# Machine-learning estimates for possibly hypothetical materials (not calculations)

Y4Al3Cu3(100) surface [Pmmm] by ML-RPBE => E_ads(H) from RPBE -0.8 eV
Co3Ni5Bi4MoPt6 [R-3m], (11-20) surface by ML-RPBE => E_ads(H) from RPBE -0.4 eV
LaCo3Si2(101) surface [Imma] by an ML model of the study of adsorption in HSE06+D4 (starting from r²SCAN's structures) => energy of adsorption of hydrogen from D4-corrected HSE06 -1.0 eV
CoTe (cobalt(II) telluride) [R-3m], (0001) slab by ML-BEEF-vdW, on RPBE's structures => E_ads(O) from BEEF-vdW 2.1 eV
N2ZrAl(112) surface [I4/mmm] by an ML model of the study of adsorption in HSE06 (starting from r²SCAN's structures) => F adsorption energy (HSE06) -2.4 eV
CuZn2SnS4 [I-42m], (102) surface by ML-DFT-r2SCAN => CO adsorption energy (r2SCAN) -0.5 eV
SrLaMnNbO6(101) surface [P2_1] by an ML model of the study of adsorption in HSE06+D4 (starting from r²SCAN's structures) => HSE06-D4 adsorption energy of CO -0.7 eV
TiCoB8Mo2(001) surface [Pbcn] by ML-DFT-r2SCAN => F adsorption energy (r2SCAN) -0.8 eV
Ti6CuGa(100) surface [Pmna] by ML-RPBE => E_ads(O) from RPBE -3.2 eV
AgRhAs2(110) surface [Pmc2_1] by ML-RPBE => E_ads(H) from RPBE 0.0 eV
K2B3C3(0001) surface [P321] by ML-RPBE => E_ads(N) from RPBE 1.0 eV
Nb2MnIn3(0001) surface [P6_3/mmc] by ML-DFT-r2SCAN => H adsorption energy (r2SCAN) -0.7 eV
MgZn2Te3(010) surface [Cc] by an ML model of the study of adsorption in HSE06 (starting from r²SCAN+rVV10's structures) => S adsorption energy (HSE06) 0.4 eV
CaLaAu2(110) surface [Fm-3m] by an ML model of the study of adsorption in HSE06 (starting from r²SCAN's structures) => HSE06 adsorption energy of OH -1.7 eV
LaRu2Zn20(111) surface [Fd-3m] by ML-RPBE => E_ads(S) from RPBE -1.8 eV
Fe6Mg5Rh(221) surface [Cmmm] by an ML model of the study of adsorption in HSE06 (starting from r²SCAN's structures) => H adsorption energy (HSE06) -0.8 eV
Mn2W4O13 [R3m], (11-20) surface by ML-DFT-r2SCAN => Cl adsorption energy (r2SCAN) -1.6 eV
Sc5Ni2As [I4/mcm], (001) surface by an ML model of the study of adsorption in HSE06+D4 (starting from r²SCAN's structures) => energy of adsorption of oxygen from D4-corrected HSE06 -3.4 eV
CaZn2Sn2 [P4/nmm], (112) surface by ML-RPBE => E_ads(S) from RPBE -1.0 eV
BaPd5Sn3 [Cmcm], (111) surface by an ML model of the study of adsorption in HSE06+D4 (starting from r²SCAN's structures) => energy of adsorption of hydrogen from D4-corrected HSE06 -0.5 eV
Na4RhIr3Ge4 [Pm], (102) surface by ML-RPBE => E_ads(H) from RPBE -0.7 eV
Ti7Al4 [R-3m], (0001) surface by ML-RPBE => ΔE_ads(OH) at the RPBE level -2.1 eV
BaCuGe(201) surface [P2_13] by an ML model of the study of adsorption in HSE06 (starting from r²SCAN's structures) => F adsorption energy (HSE06) -2.1 eV
Cu2AgGe(110) surface [Fm-3m] by ML-DFT-r2SCAN => H adsorption energy (r2SCAN) -0.1 eV